Estimates for ideal, clean interfaces

rhombohedral B₁₃C₂(0001)/hexagonal LiPd(101̄1) interface by ML-estimated r2SCAN+rVV10 → ideal work of separation 3.5 J m⁻²
Ga(010) on V2C(110) (ζ-Fe2N structure) by ML-estimated r2SCAN+rVV10 (remark: this method has passed no lab check, and failed one on pairs that react) → ideal work of separation 3.3 J m⁻²
B2 YAg(110)/InSe(0001) [P6₃/mmc] interface by ML-estimated r2SCAN+rVV10 (remark: this method failed a lab check: work of separation) → ideal work of separation 1.3 J m⁻²
orthorhombic PbBr₂(001)/monoclinic Al₂Ge₂O₇(100) interface by ML-estimated r2SCAN+rVV10 → ideal work of separation 0.4 J m⁻²